# Surrogate-model predictions for possibly hypothetical materials (not simulated directly)

Q: What does ML-r²SCAN give for Sc2Zn3Pt2 (space group P3m1)?
A: The plasma frequency is 3.89 eV.